Values estimated by a neural network for known or invented materials.

ML-r²SCAN+rVV10 run on amorphous Ta2O5–BaO (46 mol% Ta2O5, 54 mol% BaO) (remark: a learned potential made the glass) finished: Young's modulus = 60 GPa
ML-r²SCAN+rVV10 with HSE06 band edges run on Nb (110) deposited on GaPO4 (01−12) finished: electron barrier = 2.28 eV
ML-r²SCAN+rVV10 run on trigonal bismuth selenide bromide in No. 156 finished: electron effective mass = 0.273 m_e
ML-r²SCAN with HSE06's shift run on amorphous B55Ti45 oxynitride with 15% N (remark: a learned potential made the glass; this method failed a lab check) finished: estimated Tauc gap = 3.73 eV
ML-r²SCAN run on ZrFe2SnAu4 in P4/nmm finished: formation energy = -0.15 eV/atom
ML-r²SCAN run on KNS2O4F2 in P21/c finished: hole mass = 22.1 m_e
ML-r²SCAN run on orthorhombic YP2 in No. 62 finished: mean linear thermal expansion at 300 K = 10.4 ppm/K
ML-r²SCAN+rVV10 with HSE06 band edges run on orthorhombic Ta3I7 (001) with an orthorhombic Cd2GeAs4 (001) overlayer finished: valence offset (film less substrate) = 0.74 eV
ML-r²SCAN run on tetragonal Hg4SrO5 (110) in No. 87 finished: work function = 4.73 eV
ML-r²SCAN+rVV10 with HSE06 band edges run on P-4m2 InGaAs2(001) [zincblende (100)] on P21/c NdSe2(100) (remark: 4f levels left out) finished: valence offset (film less substrate) = 0.46 eV
ML-r²SCAN+rVV10 run on amorphous P2O5–PbO (65.3 mol% P2O5, 34.7 mol% PbO) (remark: a learned potential made the glass) finished: density = 3.81 g/cm³
ML-HSE06+D3 run on trigonal OsWSe3S in No. 164 finished: estimated band gap = 1.02 eV